A fitted model's guesses (not first-principles results)

compound	space group	case	theory	remark	result
junction between β-In0.25Ga1.75O3 and β-Al1.25In0.5Ga0.25O3 grown on β-Al0.25Ga1.75O3(010)	-	-	an ML model of a dielectric-dependent hybrid + SOC	this method failed a lab check	electron barrier from the first layer into the second 0.63 eV
Ca4Mg4Sc5Al2Au5	P-4	-	ML-DFT (r2SCAN)	-	formation energy -0.53 eV per atom
ErPt3 on top of ZnS(110)	-	-	ML-r2SCAN with HSE06 band edges	this method failed a lab check; 4f levels left out	electron barrier 1.45 eV
K4Rb8Te3At6	Fmmm	-	ML-r2SCAN0	-	electronic permittivity 3.13
a-Al0.5Ca0.5O0.91N0.23/monolayer MoTe2 stack	-	-	ML-r2SCAN with hybrid band edges	a learned potential made the glass; this method failed a lab check	electron barrier 2.29 eV
layered antiperovskite Na4OI2(001)/rhombohedral Al2O3(01-12)	-	-	ML-r2SCAN+rVV10 with HSE06 band edges	-	valence offset (film less substrate) 2.27 eV
amorphous (Ga2O3)0.399(MgO)0.551(B2O3)0.051	-	-	ML-r2SCAN+rVV10	a learned potential made the glass	formation energy -2.35 eV/atom
amorphous In44Sn30Zn26 oxide	-	-	ML-r2SCAN+rVV10	a learned potential made the glass	density 6.56 g/cm³
cesium plutonium bromide (Cs2PuBr6)	Fm-3m	-	ML-r2SCAN+U+rVV10	-	estimated band gap 1.33 eV
potassium metaarsenate (KAsO3)	P-1	(001) facet	ML-DFT (r2SCAN)	-	ionization potential 6.61 eV
Hg2CdZnTe4	R-3	(21-31) surface	ML-r2SCAN+rVV10	-	ionization potential 5.31 eV
K4FeTeO6	P2/c	-	ML-r2SCAN+U	-	hole mass 23.3 m_e
cesium strontium thorium sulfide (CsSr2ThS5)	Immm	-	ML-r2SCAN+rVV10	-	mean electron effective mass 0.87 electron masses
Rh(110)/monolayer MoSSe (S side down) junction	-	-	ML-r2SCAN+rVV10	-	unrelaxed work of separation 1.83 J/m²
hafnium cobalt arsenide (HfCoAs)	F-43m	-	ML-DFT (r2SCAN)	-	mean electron effective mass 1.54 electron masses
Sb2OF8	P2/c	-	ML-r2SCAN+rVV10	-	hole mass 17.0 m_e
ZrCo2B2	I4/mmm	B and Co on each other's sites, charge: 0	ML-DFT (r2SCAN)	-	energy to exchange two nearby atoms 3.53 eV
tetragonal TiAl(001)/rhombohedral KLaS2(0001) interface	-	-	ML-r2SCAN+rVV10 with HSE06 band edges	this method failed a lab check	electron barrier 3.02 eV
cadmium copper titanium oxide (Cd3CuTi2O8)	C2/m	-	ML-DFT (r2SCAN)	-	estimated band gap 1.10 eV
GaAlP12N22	Pm	-	ML-r2SCAN+rVV10	-	formation energy -0.59 eV per atom
amorphous Si0.55Al0.36Zr0.09O0.835N0.656	-	-	ML-DFT (r2SCAN)	a learned potential made the glass	static dielectric constant 8.9
Se6Mg7	R-3m	-	ML-DFT (r2SCAN)	-	bulk modulus 56 GPa
a-Si-Ta-O (cation ratio Si:Ta = 60:40)	-	-	an ML model of a learned potential	-	density 4.07 g/cm³
C3O6N8	P21212	-	ML-hybrid DFT (HSE06)	-	formation energy 0.17 eV per atom